Estimates, from a fitted model

Here we consider Sr12Ba17S29, which has an ML-estimated band gap of 3.34 eV. Here we consider Na5Sb3O10, which has an ML-estimated band gap of 5.14 eV. Here we consider Ba2Mn0.85Ca0.15Ag1.86Se2O2, which has an ML-estimated band gap of 1.44 eV. Here we consider Ba2Sn0.85Ge0.15S2Se2, which has an ML-estimated band gap of 2.17 eV. Here we consider cadmium selenate (Pmn2_1, no. 31), which has an ML-estimated heat of formation of -1.11 eV/at.. Here we consider OGe4, which has an ML-estimated thermal expansion coefficient α of 10.3 10⁻⁶ K⁻¹. Here we consider Rb2Cu3HgF10, which has an ML-estimated thermal conductivity of 0.0240 W/(cm K). Here we consider La3AlCuS7, which has an ML-estimated band gap of 2.39 eV. Here we consider BaScGe4N7, which has an ML-estimated highest optical mode frequency of 947 cm⁻¹. Here we consider Na2NdBi6Cl5O9, which has an ML-estimated band gap of 3.83 eV. Here we consider Cu4CaTa4O15 (P-3m1, no. 164), which has an ML-estimated static dielectric constant of 33.7. Here we consider Ca6Nd2Sn4O9, which has an ML-estimated heat of formation of -2.73 eV/at.. Here we consider HoAg8ON (C2/c, no. 15), which has an ML-estimated volume per atom of 16.29 Å³/atom. Here we consider GaSnTe3, which has an ML-estimated lattice component of the thermal conductivity of 1.13 W/(m K). Here we consider EuFe2As1.12P0.88, which has an ML-estimated Young's modulus E of 130 GPa. Here we consider Nd2Zr1.8Hf0.2O7 (Fd-3m, no. 227), which has an ML-estimated band gap of 5.06 eV.